At the ML-r2SCAN meta-GGA level, InY4S3 (Pm-3m) shows a modulus of rigidity of 50 GPa. According to ML-r2SCAN meta-GGA, Mg15Al2N2 (P321) has a modulus of rigidity of 29 GPa. At the ML-r2SCAN meta-GGA level, Ti7MoPt4W10 (Amm2) shows a modulus of rigidity of 109 GPa. At the ML-r2SCAN meta-GGA level, LiMg2Ag5Sn3 (Cmc21) shows a modulus of rigidity of 22 GPa. At the ML-r2SCAN meta-GGA level, PdInAl4S8 (R3m) shows a modulus of rigidity of 33 GPa. According to ML-r2SCAN meta-GGA, Zr8ScTiN10 (R-3m) has a modulus of rigidity of 166 GPa. At the ML-r2SCAN meta-GGA level, Na8La10N2S17 (P-1) shows a modulus of rigidity of 28 GPa. At the ML-r2SCAN meta-GGA level, La3Sn3Bi4 (I-43d) shows a modulus of rigidity of 23 GPa. According to ML-r2SCAN+U, La7FeO10Cl3 (P6_3mc) has a modulus of rigidity of 32 GPa. At the ML-r2SCAN meta-GGA level, Hf2Ti3N4 (P-3m1) shows a modulus of rigidity of 141 GPa. At the ML-r2SCAN+rVV10 level, UMnGa2Ag6Se12 (Aea2) shows a modulus of rigidity of 10 GPa. At the ML-r2SCAN meta-GGA level, CaMg9Pd3 (C2/m) shows a modulus of rigidity of 23 GPa. At the ML-r2SCAN meta-GGA level, Lu12CoRhN8 (I4/mmm) shows a modulus of rigidity of 101 GPa. At the ML-r2SCAN meta-GGA level, Li13Ag3 (Amm2) shows a modulus of rigidity of 8 GPa. According to ML-r2SCAN meta-GGA, Tb3Mg10Zn2Sn6Rh21 (Cm) has a modulus of rigidity of 69 GPa. According to ML-r2SCAN meta-GGA, V2CrPt8 (C2/m) has a modulus of rigidity of 100 GPa.